These calculated values have been blurred a little, so none is exact

| formula | system | theory | remark | result |
|---|---|---|---|---|
| monoclinic HfO2 | nearest-neighbor pair of Sc substituting for Hf and S substituting for O | approximate HSE06 | a level of S_O–Sc_Hf may be missing | E(+1/-1) − E_VBM 2.12 eV |
| 4H-SiC | Ti on Si's site next to a vacancy of Si | approximate HSE06 | Ti_Si–v_Si can rearrange into a lower defect | (-2/-3) level measured from the valence band maximum 2.51 eV |